Surrogate-model predictions

At the ML-r2SCAN+rVV10 level, the RuAl(110)/tugarinovite-structured MoO2(100) interface (remark: this method has passed no lab check, and failed one on pairs that react) shows a work of separation of 2.2 J/m².
At the ML-r2SCAN+rVV10 level, the Cu(100) [Fm-3m]/Mg2V2O7(010) [P-1] interface (remark: this method failed a lab check: work of separation) shows a work of separation of 0.9 J/m².
At the ML-r2SCAN+rVV10 level, the HoTe(100) [Fm-3m]/CoPt(001) [P4/mmm] interface shows a work of separation of 2.8 J/m².
At the ML-r2SCAN+rVV10 level, the Ni3S2(10-11) [R32]/Ti(10-11) [P63/mmc] interface shows a work of separation of 4 J/m².
At the ML-r2SCAN+rVV10 level, the ZrAl3(001) [I4/mmm]/Co(10-10) [P63/mmc] interface shows a work of separation of 3.7 J/m².
According to ML-r2SCAN+rVV10, the Cr2AlC(10-10) [P63/mmc]/SrTl(110) [Pm-3m] interface has a work of separation of 1.5 J/m².
According to ML-r2SCAN+rVV10, the Hf3Al3C5(0001) [P63/mmc]/LiH(100) [Fm-3m] interface (remark: this method failed a lab check: work of separation) has a work of separation of 1 J/m².
At the ML-r2SCAN+rVV10 level, the Nb6C5(110) [C2/m]/ScSi(001) [Cmcm] interface shows a work of separation of 2.6 J/m².
According to ML-r2SCAN+rVV10, the CuGaSe2(103) [I-42d]/AlAs(110) [F-43m] interface has a work of separation of 0.9 J/m².
At the ML-r2SCAN+rVV10 level, the Zr(0001) [P63/mmc]/CoAsS(120) [Pca21] interface (remark: this method failed a lab check: work of separation) shows a work of separation of 3.8 J/m².
At the ML-r2SCAN+rVV10 level, the Ag3Sn(021) [Pmmn]/TaNi3(010) [Pmmn] interface shows a work of separation of 3.2 J/m².
According to ML-r2SCAN+rVV10, F-43m NiMnSb(110) on Pnma Sr3SiO(100) (remark: this method failed a lab check: work of separation) has a work of separation of 1.2 J/m².
At the ML-r2SCAN+rVV10 level, the YPt3(111) [Pm-3m]/Sb2Te3(0001) [R-3m] interface (remark: this method failed a lab check: work of separation) shows a work of separation of 1.3 J/m².
According to ML-r2SCAN+rVV10, the HoTl(110) [Pm-3m]/VIr3(111) [Pm-3m] interface has a work of separation of 3.6 J/m².
According to ML-r2SCAN+rVV10, the TaSb2(001) [C2/m]/ZrOS(110) [P213] interface (remark: this method failed a lab check: work of separation) has a work of separation of 1.7 J/m².
According to ML-r2SCAN+rVV10, P42/mnm MgSb2O6(001) on F-43m TbNiSb(110) has a work of separation of 3 J/m².